Predictions of a model fitted to DFT for materials that may not exist (not calculations)

Ba2CeCu2S5 (space group C2/m); ML-r2SCAN; hole effective mass: 1.54 m0
CuFe2Ti3(PO4)6 (space group No. 1), at a temperature of 300 K; ML-r2SCAN+U; isotopically pure lattice thermal conductivity: 2.19 W/m·K
amorphous 27.5Al2O3–41.8SiO2–27.5ZrO2–3.3B2O3 (mol%); ML-r2SCAN with HSE06's shift (remark: a learned potential made the glass; this method failed a lab check); predicted Tauc optical gap: 5.66 eV
CaCr2As2 (space group No. 139); ML-r2SCAN; formation enthalpy: -0.65 eV/atom
K2Na3Li5Ge5Br20 (space group No. 74), single Ge ↔ Na site swap, charge: 0; ML-r2SCAN+rVV10; formation energy of a close antisite pair: 0.33 eV
Na6SnHgSc4S12 (space group P2/m); ML-GW (G0W0 from r2SCAN); predicted band gap: 1.90 eV
V2Sb24O41 (space group No. 16); ML-r2SCAN (remark: without LO-TO splitting); maximum zone-center phonon frequency (no LO-TO splitting): 822 cm⁻¹
amorphous Si13Sb24S43Se20; ML-r2SCAN with HSE06's shift (remark: a learned potential made the glass; this method failed a lab check); predicted Tauc optical gap: 1.85 eV